Properties predicted by machine learning for materials that may not exist (not first-principles results)

ML-r²SCAN+rVV10 gives Cs2BeSe2 (Pbam) a conduction-band effective mass of 0.4 m₀. ML-r²SCAN predicts that BaNd2PtO5 (P4/mbm) has a conduction-band effective mass of 0.8 m₀. ML-r²SCAN+rVV10 gives Tc2NS2Cl11 (C2/c) a conduction-band effective mass of 27 m₀. ML-r²SCAN+rVV10 gives C$_{23}$H$_{28}$NO$_{3}$P (P$\bar{1}$) a conduction-band effective mass of 9 m₀. ML-r²SCAN+rVV10 gives Rb$_{2}$GaTe$_{2}$S (P$\bar{1}$) a conduction-band effective mass of 0.8 m₀. ML-r²SCAN predicts that BaSn$_{3}$O$_{4}$ (P$\bar{6}$2c) has a conduction-band effective mass of 0.6 m₀. ML-HSE06 with spin-orbit coupling where it matters, over all directions gives MgZr(BO$_{3}$)$_{2}$ (R$\bar{3}$) a conduction-band effective mass of 2.2 m₀. ML-r²SCAN+rVV10 gives Hg(ClO$_{3}$)(OH) (Pbcm) a conduction-band effective mass of 0.7 m₀. ML-r²SCAN predicts that CaZr(AsO4)2 (P21/c) has a conduction-band effective mass of 1.6 m₀. ML-r²SCAN+rVV10 gives TlIn$_{2}$F$_{7}$ (Immm) a conduction-band effective mass of 0.9 m₀. ML-r²SCAN+rVV10, without spin-orbit coupling, over all directions predicts that ZnPuCl6 (P-31c) has a conduction-band effective mass of 21 m₀. ML-r²SCAN predicts that ordered K$_{1.5}$Na$_{0.5}$WO$_{4}$ (C2/m) has a conduction-band effective mass of 1.4 m₀.